{"formula": "MnSnS2", "sg": "Imma", "xc": "ML-r2SCAN+rVV10", "specific heat at constant volume at 298 K [J/(g K)]": 0.394}
{"formula": "TlH2PO3 (thallium dihydrogen phosphite)", "sg": "Pna21", "xc": "ML-r²SCAN", "specific heat at constant volume at 298 K [J/(g K)]": 0.350}
{"formula": "VF4 (vanadium tetrafluoride)", "sg": "I4/mmm", "xc": "ML-r2SCAN+rVV10", "specific heat at constant volume at 298 K [J/(g K)]": 0.777}
{"formula": "CsCdS3C3N3", "sg": "P-1", "xc": "ML-r²SCAN", "specific heat at constant volume at 298 K [J/(g K)]": 0.491}
{"formula": "TiCd4O4", "sg": "I-42m", "xc": "ML-r²SCAN", "specific heat at constant volume at 298 K [J/(g K)]": 0.337}
{"formula": "Sc2SrTe2Se2", "sg": "P1", "xc": "ML-r2SCAN+rVV10", "specific heat at constant volume at 298 K [J/(g K)]": 0.281}
{"formula": "Ca2SiTiO6", "sg": "P21/c", "xc": "ML-r²SCAN", "specific heat at constant volume at 298 K [J/(g K)]": 0.729}
{"formula": "AgPTeO6", "sg": "P-31c", "xc": "ML-r²SCAN", "specific heat at constant volume at 298 K [J/(g K)]": 0.424}
{"formula": "Cr2SiO8", "sg": "Pmn21", "xc": "ML-r²SCAN", "specific heat at constant volume at 298 K [J/(g K)]": 0.714}
{"formula": "SrAl2C2", "sg": "I4/mcm", "xc": "ML-r²SCAN", "specific heat at constant volume at 298 K [J/(g K)]": 0.553}
{"formula": "SrRaOS", "sg": "P63mc", "xc": "ML-r²SCAN", "specific heat at constant volume at 298 K [J/(g K)]": 0.264}
{"formula": "AuPdBiFr2", "sg": "Cmcm", "xc": "ML-r2SCAN+rVV10", "specific heat at constant volume at 298 K [J/(g K)]": 0.133}